## cubic BAs(100) with a hexagonal V<sub>2</sub>AlC(0001) overlayer
ML-r²SCAN+rVV10 with HSE06 band edges results
remark: this method failed a lab check
Schottky barrier height for electrons: 1.20 eV